Machine-learning estimates, not calculations

TiW (110) [bcc (110)]/Pd₂Si (101̄0) interface | surrogate r2SCAN+rVV10 | ideal work of separation (W_sep) 4.32 J m⁻²
GaAs (110)/Cu₃VSe₄ (110) interface | surrogate r2SCAN+rVV10 | ideal work of separation (W_sep) 0.81 J m⁻²
ThRh₃ (110)/TaN (101̄0) (P6̄2m) interface | surrogate r2SCAN+rVV10 | ideal work of separation (W_sep) 4.45 J m⁻²
HfTe₃ (001)/hexagonal Co (0001) interface | surrogate r2SCAN+rVV10 | ideal work of separation (W_sep) 1.35 J m⁻²
YSb (100)/hexagonal NbN (101̄0) interface | surrogate r2SCAN+rVV10 | ideal work of separation (W_sep) 1.12 J m⁻²
ZrN (100)/BeO (101̄0) interface | surrogate r2SCAN+rVV10 (remark: this method failed a lab check: work of separation) | ideal work of separation (W_sep) 1 J m⁻²
TiTc (100)/MgTa₂O₆ (100) interface | surrogate r2SCAN+rVV10 (remark: this method failed a lab check: work of separation) | ideal work of separation (W_sep) 1.92 J m⁻²
Ni₃Ge (111)/AlSb (111)B interface | surrogate r2SCAN+rVV10 (remark: this method failed a lab check: work of separation) | ideal work of separation (W_sep) 2.12 J m⁻²